{"formula": "Zr2GaC", "sg": "Cmcm", "xc": "ML-DFT-r2SCAN", "C12 [GPa]": 70}
{"formula": "La2NiRh", "sg": "P2_1/m", "xc": "ML-DFT-r2SCAN", "C12 [GPa]": 58}
{"formula": "SrMgCuSn2", "sg": "I-4m2", "xc": "ML-DFT-r2SCAN", "C12 [GPa]": 26}
{"formula": "LaCoZn3", "sg": "P2_1/m", "xc": "ML-DFT-r2SCAN", "C12 [GPa]": 53}
{"formula": "Rb2LiGaF6", "sg": "P-3m1", "xc": "ML-DFT-r2SCAN", "C12 [GPa]": 26}
{"formula": "Sm2Mg2Al", "sg": "C2/m", "xc": "ML-DFT-r2SCAN", "C12 [GPa]": 34}
{"formula": "Mg3Zr10Ti2Ir27Pd2", "sg": "P4/mmm", "xc": "ML-DFT-r2SCAN", "C12 [GPa]": 175}
{"formula": "SrRh4Sn12", "sg": "Im-3", "xc": "ML-DFT-r2SCAN", "C12 [GPa]": 63}
{"formula": "GdHfFeCuGe4", "sg": "Cmmm", "xc": "ML-DFT-r2SCAN", "C12 [GPa]": 66}
{"formula": "Te32H24Br4N8Se10Pd", "sg": "P-1", "xc": "ML-r2SCAN+rVV10", "C12 [GPa]": 12}
{"formula": "MgCu3In3", "sg": "R-3", "xc": "ML-DFT-r2SCAN", "C12 [GPa]": 49}
{"formula": "Na2AcMoO6", "sg": "P2_1/c", "xc": "ML-r2SCAN+U", "C12 [GPa]": 69}